A fitted model's guesses for known or invented materials (not simulated directly)

[ML-r2SCAN shifted to the HSE06 gap] Ba5HfZr3Sn2O15 (P-1): RI at 589 nm = 2.27
[an ML model of an independent-particle absorption spectrum (r2SCAN+rVV10, shifted to HSE06's gap)] Rb2Zn5Si4Se8 (P-3m1): RI at 589 nm = 2.81
[ML-r2SCAN+rVV10 shifted to the HSE06 gap] Na₃S₂Se (P-62m): RI at 589 nm = 2.14
[ML-r2SCAN shifted to the HSE06 gap] BaY2TiO6 (P21): RI at 589 nm = 2.04
[ML-r2SCAN+rVV10 shifted to the HSE06 gap] NaKPtSe2 (Imm2): RI at 589 nm = 2.71
[ML-r2SCAN shifted to the HSE06 gap] MgBeSn₂As₄ (magnesium beryllium tin arsenide) (I-4): RI at 589 nm = 3.99
[ML-r2SCAN shifted to the HSE06 gap] As₂H₂O₈Ti (I4₁cd): RI at 589 nm = 1.82
[ML-r2SCAN+U+rVV10 shifted to the HSE06 gap] KRbV₂I₈ (potassium rubidium vanadium iodide) (R-3): RI at 589 nm = 2.17
[ML-r2SCAN+rVV10 shifted to the HSE06 gap] CaCd2Te3 (Cc): RI at 589 nm = 2.68
[ML-r2SCAN+rVV10 shifted to the HSE06 gap] B₁₂H₃₂O₂₀P₄Sn₆Zr₂ (P-1): RI at 589 nm = 1.85
[ML-r2SCAN shifted to the HSE06 gap] Rb2Pb(SeO3)2 (R-3m): RI at 589 nm = 1.88
[ML-r2SCAN shifted to the HSE06 gap] Sr2CoTaO6 (Cm): RI at 589 nm = 2.26
[ML-r2SCAN+rVV10 shifted to the HSE06 gap] NaLi₃Mn₂S₄ (sodium lithium manganese sulfide) (P1): RI at 589 nm = 2.14
[ML-r2SCAN+rVV10 shifted to the HSE06 gap] LiS₃SbSr₄ (P6₃/mmc): RI at 589 nm = 2.68
[ML-r2SCAN+U shifted to the HSE06 gap] Bi₂CoMnO₆ (bismuth cobalt manganese oxide) (P2₁/c): RI at 589 nm = 3.07
[an ML model of an independent-particle absorption spectrum (r2SCAN, shifted to HSE06's gap)] Zn5Te4Se (P3m1): RI at 589 nm = 2.88
[ML-r2SCAN+rVV10 shifted to the HSE06 gap] SbSBr (antimony sulfide bromide) (Pnma): RI at 589 nm = 3.22
[ML-r2SCAN+U shifted to the HSE06 gap] CaU₃O₁₀ (calcium uranium oxide) (P-1): RI at 589 nm = 2.13
[ML-r2SCAN+rVV10 shifted to the HSE06 gap] F₄FeNO₂ (P2₁/c): RI at 589 nm = 1.64
[ML-r2SCAN+U shifted to the HSE06 gap] Ca₅Mg₄V₆O₂₄ (calcium magnesium vanadium oxide) (I4₁22): RI at 589 nm = 2.00
[ML-r2SCAN+rVV10 shifted to the HSE06 gap] Ba₇S₁₁ (barium sulfide) (C2/c): RI at 589 nm = 2.35
[ML-r2SCAN shifted to the HSE06 gap] SrMnPu2O8 (P2/c): RI at 589 nm = 2.88
[ML-r2SCAN+rVV10 shifted to the HSE06 gap] C₆H₁₄N₄O₆Zn (P-1): RI at 589 nm = 1.61
[ML-r2SCAN shifted to the HSE06 gap] Tl₂TiO₅ (thallium titanium oxide) (Pnma): RI at 589 nm = 2.59